Approximate values from a learned model for possibly hypothetical materials (not simulated directly):

Within an ML model of a learned potential, melt-quenched amorphous As₆₉Se₁₃Te₁₈ is found to have a density of 4.81 g/cm³.
Within an ML model of a learned potential, melt-quenched amorphous GaOxNy (O:N = 60:40) is found to have a density of 4.44 g/cm³.
Within an ML model of a learned potential, amorphous Ge33Si16Ga11Se40 is found to have a density of 4.34 g/cm³.
Within an ML model of a learned potential, melt-quenched amorphous YSiOxNy (Y:Si = 81:19, O:N = 74:26) is found to have a density of 4.76 g/cm³.